Predictions of a model fitted to DFT for possibly hypothetical materials (not first-principles results)

Crystal, Space group, Method, Electron effective mass m* [mₑ]
Rb3NiO2, P42/mnm, ML-r²SCAN+rVV10, 6